Estimated by a model fitted to DFT

ML-estimated r²SCAN+rVV10 run on YB6 (111)/CdF2 (111) (remark: this method failed a lab check: work of separation) finished: work of separation = 1.1 J/m²
ML-estimated r²SCAN+rVV10 run on ZrSi2 (001) with a W (110) overlayer (remark: this method has passed no lab check, and failed one on pairs that react) finished: work of separation = 4.1 J/m²